Output of a DFT surrogate for real and hypothetical materials

VSe2/single-layer Sb2Te3; ML-r2SCAN+rVV10; unrelaxed work of separation: 0.29 J/m²
Sn (101)/single-layer ZrS2; ML-r2SCAN+rVV10; unrelaxed work of separation: 0.47 J/m²
PtTe/single-layer GaSe; ML-r2SCAN+rVV10; unrelaxed work of separation: 0.28 J/m²
HfSiS/single-layer ZrSe3; ML-r2SCAN+rVV10; unrelaxed work of separation: 0.34 J/m²
Ca2N/single-layer BiOI; ML-r2SCAN+rVV10; unrelaxed work of separation: 1.36 J/m²
CuZn (110)/single-layer ZrNCl; ML-r2SCAN+rVV10; unrelaxed work of separation: 0.28 J/m²
Sn (100)/single-layer BiOCl; ML-r2SCAN+rVV10; unrelaxed work of separation: 0.27 J/m²
monolayer PdSe2 on Al(111); ML-r2SCAN+rVV10; unrelaxed work of separation: 2.28 J/m²
Os (0001)/single-layer ZrSe3; ML-r2SCAN+rVV10; unrelaxed work of separation: 2.15 J/m²
ZrTe2/single-layer PdSe2; ML-r2SCAN+rVV10; unrelaxed work of separation: 0.26 J/m²
Co (0001)/single-layer PdSe2; ML-r2SCAN+rVV10; unrelaxed work of separation: 2.96 J/m²
monolayer MoSi2N4 on Pb(110); ML-r2SCAN+rVV10; unrelaxed work of separation: 0.29 J/m²
PdTe2/single-layer ZrS3; ML-r2SCAN+rVV10; unrelaxed work of separation: 0.29 J/m²
Rh (111)/single-layer Bi2Se3; ML-r2SCAN+rVV10; unrelaxed work of separation: 1.67 J/m²
Mg (10-10)/single-layer Bi2Se3; ML-r2SCAN+rVV10; unrelaxed work of separation: 1.86 J/m²
Tl (0001)/single-layer MoSSe (Se side down); ML-r2SCAN+rVV10; unrelaxed work of separation: 0.46 J/m²
monolayer WSi2N4 on Hf(10-10); ML-r2SCAN+rVV10; unrelaxed work of separation: 0.65 J/m²
Ti2CCl2/single-layer WSSe (S side down); ML-r2SCAN+rVV10; unrelaxed work of separation: 0.29 J/m²
Cd (10-10)/single-layer arsenene; ML-r2SCAN+rVV10; unrelaxed work of separation: 0.39 J/m²
Cu (100)/single-layer PdSe2; ML-r2SCAN+rVV10; unrelaxed work of separation: 2.01 J/m²
monolayer WS2 on PdBi2; ML-r2SCAN+rVV10; unrelaxed work of separation: 0.34 J/m²
monolayer MoSSe (Se side down) on RhTe2; ML-r2SCAN+rVV10; unrelaxed work of separation: 0.32 J/m²
monolayer ZrSe2 on Sb(01-12); ML-r2SCAN+rVV10; unrelaxed work of separation: 0.36 J/m²